Learned estimates of DFT results for materials that may not exist (not simulated directly)

When the single-layer SnSe2/NbN(100) interface is calculated with ML-r2SCAN+rVV10, the unrelaxed W_sep is 2.34 J/m².